Machine-learning estimates, not calculations

Fd-3m YNi2(111) on Cmcm Ca3VN3(010) | estimated r²SCAN+rVV10 (remark: this method failed a lab check: work of separation) | work of separation 2 J/m²
Im-3m Mo(100) on P-3m1 MgI2(0001) | estimated r²SCAN+rVV10 (remark: this method failed a lab check: work of separation) | work of separation 0.5 J/m²
NbIr(100) [P4/mmm] grown on VN(100) [Fm-3m] | estimated r²SCAN+rVV10 | work of separation 3.9 J/m²
NbAs(001) [I4_1md] grown on TiGa3(101) [I4/mmm] | estimated r²SCAN+rVV10 | work of separation 4 J/m²
ZrO2(111) [Fm-3m] grown on Na2PtO2(001) [Immm] | estimated r²SCAN+rVV10 | work of separation 0.7 J/m²
Dy2O3(110) [Ia-3] grown on K2Pt(110) [Fm-3m] | estimated r²SCAN+rVV10 | work of separation 1 J/m²
ZrIr3(100) [Pm-3m] grown on AgAuF4(100) [I4/mcm] | estimated r²SCAN+rVV10 (remark: this method failed a lab check: work of separation) | work of separation 4 J/m²
Co(0001) [P6_3/mmc] grown on ZnS(111)B [F-43m] | estimated r²SCAN+rVV10 (remark: this method failed a lab check: work of separation) | work of separation 2.1 J/m²
Sn(100) in contact with FeB-type ZrSi(210) | estimated r²SCAN+rVV10 (remark: this method has passed no lab check, and failed one on pairs that react) | work of separation 1.6 J/m²
Au(111) [Fm-3m] grown on W(100) [Pm-3n] | estimated r²SCAN+rVV10 | work of separation 4 J/m²
Ir3Si4(100) [Pnma] grown on Pt2Si(101) [I4/mmm] | estimated r²SCAN+rVV10 | work of separation 2.9 J/m²
NaCl(100) [Fm-3m] grown on LiI(100) [Fm-3m] | estimated r²SCAN+rVV10 | work of separation 0.2 J/m²
Fm-3m PaAs(100) on Pm-3n Nb3Au(100) | estimated r²SCAN+rVV10 | work of separation 2.8 J/m²
Co(111) [Fm-3m] grown on ZrO2(101) [P4_2/nmc] | estimated r²SCAN+rVV10 (remark: this method failed a lab check: work of separation) | work of separation 1.4 J/m²
NiMnSb(100) [F-43m] grown on NbGa3(001) [I4/mmm] | estimated r²SCAN+rVV10 | work of separation 2.9 J/m²
P6/mmm NdGa2(0001) on I4/mmm TiGa3(001) | estimated r²SCAN+rVV10 | work of separation 2.6 J/m²